Estimates for ideal, clean interfaces

formula & theory & remark & work of separation W$_{sep}$ [J/m²] \\
\hline
tetragonal Pt$_2$Si (112)/scheelite-type SrZnF$_4$ (001) & ML-r2SCAN+rVV10 & this method failed a lab check: work of separation & 0.5 \\
Pnma TiB(101) on Im-3m Ta(100) & ML-r2SCAN+rVV10 & - & 4.78 \\
hexagonal Re (10$\bar{1}$0)/tetragonal ZrAl$_3$ (001) & ML-r2SCAN+rVV10 & - & 4.57 \\
Fe (110) in contact with PdSi (011) & ML-r2SCAN+rVV10 & this method has passed no lab check, and failed one on pairs that react & 3.47 \\
hexagonal Ti$_2$InN (0001)/MgCu2-type YNi$_2$ (111) & ML-r2SCAN+rVV10 & - & 3.46 \\
monoclinic Nb$_6$C$_5$ (11$\bar{1}$)/face-centered cubic Al (111) & ML-r2SCAN+rVV10 & - & 3.07 \\
Fm-3m LiBr(100) on P63mc MgTe(11-20) & ML-r2SCAN+rVV10 & - & 0.22 \\
defect chalcopyrite ZnAl$_2$Se$_4$ (001)/orthorhombic CaSnO$_3$ (010) & ML-r2SCAN+rVV10 & - & 1.64 \\
body-centered cubic Ta (100)/D8m W$_5$Si$_3$ (100) & ML-r2SCAN+rVV10 & - & 3.58 \\
P63/m Ba4Ta2O9(0001) on Fm-3m ZrO2(111) & ML-r2SCAN+rVV10 & - & 0.4 \\
hexagonal Sc$_5$Ge$_3$ (10$\bar{1}$0)/hexagonal Pt$_2$Si$_3$ (0001) & ML-r2SCAN+rVV10 & - & 3.31 \\
orthorhombic CuSe$_2$ (001)/trigonal Li$_2$CeP$_2$ (10$\bar{1}$1) & ML-r2SCAN+rVV10 & this method failed a lab check: work of separation & 1.17 \\
cubic YZn (111)/monoclinic TaAs$_2$ (10$\bar{1}$) & ML-r2SCAN+rVV10 & - & 2.59 \\
F-43m ZnS(100) on R-3 YI3(0001) & ML-r2SCAN+rVV10 & - & 0.25 \\
Ca(111) on GaN(10−10) (wurtzite structure) & ML-r2SCAN+rVV10 & this method failed its lab check & 2.03 \\
trigonal Pr$_2$O$_3$ (0001)/monoclinic MgGeO$_3$ (11$\bar{1}$) & ML-r2SCAN+rVV10 & - & 1.42 \\
413 MAX phase AlTi$_4$N$_3$ (0001)/cubic HoTl (111) & ML-r2SCAN+rVV10 & - & 3 \\
Pm-3m CsPbBr3(100) on P4/nmm NdOCl(001) & ML-r2SCAN+rVV10 & - & 0.42 \\
hexagonal TaB$_2$ (10$\bar{1}$1)/cubic YPd$_3$ (100) & ML-r2SCAN+rVV10 & - & 3.4 \\
orthorhombic Zr$_2$Se (100)/orthorhombic YAlO$_3$ (001) & ML-r2SCAN+rVV10 & this method failed a lab check: work of separation & 1 \\
orthorhombic Ta$_5$B$_6$ (010)/monoclinic MoTe$_2$ (001) & ML-r2SCAN+rVV10 & - & 1.08 \\
cubic CoAl (111)/orthorhombic SrZnO$_2$ (001) & ML-r2SCAN+rVV10 & this method failed a lab check: work of separation & 1.89 \\
cubic Ir (111)/triclinic Mg$_2$V$_2$O$_7$ (010) & ML-r2SCAN+rVV10 & this method failed a lab check: work of separation & 1.1 \\
hexagonal YSi$_2$ (10$\bar{1}$0)/monoclinic HfSe$_3$ (001) & ML-r2SCAN+rVV10 & this method failed a lab check: work of separation & 0.42 \\
hexagonal YCu$_5$ (0001)/t-ZrO$_2$ (001) & ML-r2SCAN+rVV10 & this method failed a lab check: work of separation & 1.56 \\
tetragonal TiSb$_2$ (112)/high-temperature BaSiO$_3$ (001) & ML-r2SCAN+rVV10 & this method failed a lab check: work of separation & 1.2 \\
orthorhombic Sr$_2$Sn (001)/cubic InP (100) & ML-r2SCAN+rVV10 & - & 1.27 \\
Pnma SnSe(100) on P63/mmc YSF(0001) & ML-r2SCAN+rVV10 & - & 0.37 \\
hexagonal YSi$_2$ (10$\bar{1}$0)/cubic YPt$_3$ (100) & ML-r2SCAN+rVV10 & - & 5.31 \\
β-Co (111)/rhombohedral Ti$_2$O$_3$ (11$\bar{2}$0) & ML-r2SCAN+rVV10 & - & 2.63 \\
body-centered cubic Na (100)/cubic CuI (100) & ML-r2SCAN+rVV10 & this method failed a lab check: work of separation & 0.54 \\
TiSi$_2$ (021) (Cmcm)/cubic LaH$_2$ (111) & ML-r2SCAN+rVV10 & - & 2.1 \\